# ML estimates for possibly hypothetical materials (not calculations)

Bi2Te2S (R-3m, No. 166) by ML-r2SCAN+rVV10 => universal anisotropy index 1.64
CaZnAl3 (I4mm) by ML-r2SCAN => universal anisotropy index 0.136
Sr3Cu4Si2 (C2/m, No. 12) by ML-r2SCAN => universal anisotropy index 0.79
Hf2MnIr2CuIn2 (P-4m2, No. 115) by ML-r2SCAN => universal anisotropy index 2.9
Zn20Si4Ge6Ir5Pt5 (P-6m2, No. 187) by ML-r2SCAN => universal anisotropy index 0.42
La4Zn2Ag4PtAu2 (P4/mmm, No. 123) by ML-r2SCAN => universal anisotropy index 0.74
Hf2VRu5Si2 (P4/mbm, No. 127) by ML-r2SCAN => universal anisotropy index 0.066
Na2Li4S15 (Cm, No. 8) by ML-r2SCAN+rVV10 => universal anisotropy index 0.78
Sc8Se3Te4Ru (R-3m, No. 166) by ML-r2SCAN => universal anisotropy index 0.42
Hf2NbTl (Cmcm, No. 63) by ML-r2SCAN => universal anisotropy index 0.50
HoMn3 (P4/mmm, No. 123) by ML-r2SCAN => universal anisotropy index 0.162
Y3Rh2Pt (P4/mmm, No. 123) by ML-r2SCAN => universal anisotropy index 0.183
Rh3Zn2Ga (P-3m1, No. 164) by ML-r2SCAN => universal anisotropy index 0.244
PtAg3Zn2 (P6/mmm, No. 191) by ML-r2SCAN => universal anisotropy index 0.65
LaCuZn2 (Cmcm, No. 63) by ML-r2SCAN => universal anisotropy index 1.38
TiFeSi3Ni19Ge4 (Ibam, No. 72) by ML-r2SCAN => universal anisotropy index 0.271